Estimates from a network trained on simulations

Calculations on LaCu2GaP (space group I4mm) with ML-r²SCAN yield a shear modulus of 59 GPa.
With ML-r²SCAN, we obtain for CaCu4Al8 intermetallic (space group I4/mmm) a shear modulus of 75 GPa.
Calculations on Ti2Si2SeS (space group P1) with ML-r²SCAN yield a shear modulus of 83 GPa.
With ML-r²SCAN, we obtain for Zn2SnO4 (space group P4122) a shear modulus of 63 GPa.
With ML-r²SCAN+rVV10, we obtain for NaLa3Zr5SnO5 (space group R3m) a shear modulus of 57 GPa.
Calculations on HfAl2P2Se2 (space group P-3m1) with ML-r²SCAN yield a shear modulus of 19.5 GPa.
Calculations on Pd3AuP2 (space group P4/mmm) with ML-r²SCAN yield a shear modulus of 28.1 GPa.
With ML-r²SCAN, we obtain for SrYHO2 (space group Pmmn) a shear modulus of 48.0 GPa.
Calculations on NbNi6In (space group P4/mmm) with ML-r²SCAN yield a shear modulus of 94 GPa.
With ML-GGA-PBEsol, we obtain for the lanthanum nickel indium boride La4Ni2InB6 (space group R-3m) a shear modulus of 55 GPa.
Calculations on BaMgZr3GeF20 (space group P1) with ML-r²SCAN yield a shear modulus of 23.7 GPa.
With ML-r²SCAN+U, we obtain for Rb2CaMgHg2F18 (space group Ibam) a shear modulus of 11.5 GPa.
With ML-r²SCAN, we obtain for TaPd7 (space group Im-3m) a shear modulus of 75 GPa.
Calculations on C8H20S2Si2 (space group P-1) with ML-r²SCAN+rVV10 yield a shear modulus of 4.32 GPa.
Calculations on K6P2Se3O14 (space group P-1) with ML-r²SCAN yield a shear modulus of 13.0 GPa.
With ML-r²SCAN, we obtain for the titanium tantalum oxide Ti2Ta2O9 (space group P2/m) a shear modulus of 72 GPa.